{"compound": "Ni (001) on GaPO4 (01−12) (berlinite type)", "method": "ML-r2SCAN+rVV10 with HSE06 band edges", "n-type SBH [eV]": 2.49}
{"compound": "LaMoS4", "space_group": "C2/c", "method": "ML-PBEsol+U", "static εr": 19.1}
{"compound": "Sn4Se4Br", "space_group": "I4/m", "method": "ML-r2SCAN+rVV10", "ΔEf [eV atom⁻¹]": -0.45}
{"compound": "In2AsP (110)–TaB2 interface", "method": "ML-DFT-r2SCAN", "interfacial energy σ [J m-2]": 1.24}